Estimated by a model fitted to DFT

ML-HSE06 predicts that a Co interstitial next to a Cu interstitial in hexagonal La2O3 has a binding energy (positive if they attract) (Co_i(+1) + Cu_i(+1) → Co_i–Cu_i(+2)) of 0.21 eV. surrogate HSE06 predicts that Ag incorporated on the B sublattice next to a vanadium interstitial in hexagonal BN (remark: shallow levels aren't counted) has a transition level above valence band (-1/-2) of 5.54 eV.